Calculated results with some random noise added

With approximate HSE06, we obtain for Al on Si's site next to Si on C's site in 4H-SiC (P63mc) (remark: Al_Si–Si_C(+5) may not be converged; Al_Si–Si_C(+4) may not be converged) a transition level (+4/+5) above Ev of -0.4 eV.
Calculations on the calcium–calcium complex (Ca(Al)–Ca(Al)) in sapphire (Al2O3) with approximate HSE06 (remark: the host may rearrange around Ca_Al–Ca_Al(+2)) yield a pair binding energy for Ca(Al)⁺¹ + Ca(Al)⁺¹ -> (Ca(Al)–Ca(Al))⁺² (positive if bound) of 0.4 eV.
With approximate HSE06, we obtain for the carbon–magnesium complex (C(O)–Mg(Hf)) in ferroelectric orthorhombic HfO2 (remark: the host may rearrange around C_O(+4)) a pair binding energy for C(O)⁺⁴ + Mg(Hf)⁻² -> (C(O)–Mg(Hf))⁺² (positive if bound) of 3.05 eV.
Calculations on Ga on Al's site next to a vacancy of N in wurtzite AlN (P63mc) with approximate HSE06 yield a pair binding energy for neutral defects (positive if bound) of 0.89 eV.
With approximate HSE06, we obtain for the phosphorus–hydrogen complex (P(S)–H(i)) in 2H-MoS2 (P63/mmc) a pair binding energy for Fermi level at the conduction band minimum (positive if bound) of 1.28 eV.
Calculations on Zn on Si's site next to interstitial Si in diamond cubic Si (Fd-3m) with approximate HSE06 (remark: Zn_Si–Si_i(0) has rearranged away from the named sites) yield a pair binding energy for Zn(Si)⁻² + Si(i)⁺² -> (Zn(Si)–Si(i))⁰ (positive if bound) of 3.59 eV.
Calculations on the cadmium–phosphorus complex (Cd(Ga)–P(N)) in GaN with approximate HSE06 (remark: Cd_Ga–P_N(+4) can rearrange into a lower defect; Cd_Ga–P_N(+4) may not be converged; Cd_Ga–P_N can rearrange into a lower defect) yield a transition level (0/+4) above Ev of 0.25 eV.
Calculations on migration of the Ga(Zn)–V(Zn) pair in ZnO (q=-1) with approximate r2SCAN yield a migration energy barrier Em parallel to the (0 0 1) plane of 1.99 eV.
With approximate HSE06, we obtain for the germanium–oxygen complex (Ge(Y)–O(i)) in bixbyite Y2O3 (remark: the host may rearrange around Ge_Y–O_i(+3)) a triple donor level (+2/+3) above Ev of 1.09 eV.
With approximate HSE06, we obtain for the oxygen–vacancy complex (O(As)–V(As)) in GaAs (remark: the host may rearrange around O_As–v_As(0); O_As–v_As can rearrange into a lower defect; v_As can rearrange into a lower defect) a pair binding energy for O(As)⁺¹ + V(As)⁻¹ -> (O(As)–V(As))⁰ (positive if bound) of 1.46 eV.
Calculations on Sn migration by the interstitial mechanism in GeO2 (P3121) (α-quartz, charge +2) with approximate r2SCAN yield a migration energy barrier along the [0 0 1] direction of 0.21 eV.
Calculations on N on O's site next to interstitial H in beta-Ga2O3 (C2/m) with approximate HSE06 (remark: N_O–H_i(+5) may not be converged) yield a transition level (+3/+5) above Ev of 0.55 eV.
Calculations on the vacancy–hydrogen complex (V(Mg)–H(i)) in MgO with approximate HSE06 yield a pair binding energy for V(Mg)⁻² + H(i)⁻¹ -> (V(Mg)–H(i))⁻³ (positive if bound) of -0.49 eV.
With approximate HSE06, we obtain for C on O's site next to Sn on In's site in bixbyite In2O3 (Ia-3) a pair binding energy for C(O)⁺² + Sn(In)⁺¹ + e⁻ -> (C(O)–Sn(In))⁺² (positive if bound) of 0.02 eV.
Calculations on migration of the Au(Ni)–V(Ni) pair in fluorite-type NiSi2 with approximate r2SCAN (remark: In r2SCAN the search met a form with two or more host atoms on other elements' sites, 3.1 eV under the path's top) yield a 3D migration barrier of 3.71 eV.
Calculations on B on Ge's site next to Bi on Ge's site in diamond-cubic Ge (Fd-3m) with approximate HSE06 yield a pair binding energy for neutral defects (positive if bound) of 0.9 eV.
With approximate HSE06, we obtain for Al(i) diffusion in zircon-type HfSiO4 (q=+3) a migration energy barrier along the [0 0 1] direction of 0.4 eV.
Calculations on Sb(i) diffusion in rutile SnO2 (q=+3) with approximate r2SCAN yield a migration energy barrier along the [1 -1 0] direction of 1.46 eV.
Calculations on Cu(i) diffusion in GaP (q=+1) with approximate HSE06 yield a 3D migration barrier of 0.47 eV.
Calculations on the arsenic–tin complex (As(Si)–Sn(Si)) in alpha-quartz SiO2 with approximate HSE06 (remark: the host may rearrange around As_Si–Sn_Si(-1)) yield a pair binding energy for Fermi level at the conduction band minimum (positive if bound) of -0.97 eV.
Calculations on the nitrogen–silicon complex (N(O)–Si(Hf)) in ordered Hf0.5Zr0.5O2 (Pc) (alloy in an ordered configuration) with approximate HSE06 (remark: N_O–Si_Hf(+5) has rearranged away from the named sites; N_O–Si_Hf(+5) may not be converged; the host may rearrange around N_O(+5); N_O(+5) may not be converged) yield a pair binding energy for N(O)⁺⁵ + Si(Hf)⁰ -> (N(O)–Si(Hf))⁺⁵ (positive if bound) of 2.66 eV.